A fitted model's guesses for real and hypothetical materials (not calculations)

| Formula | Space group | System | Theory | Result |
|---|---|---|---|---|
| CuTi3Se6 | P-31c | (2-1-14) facet | ML-DFT (r2SCAN) | E_vac − E_F 5.09 eV |
| Lu6Ir7Ga16 | Fm-3m | - | ML-DFT (r2SCAN) | modulus of rigidity 55 GPa |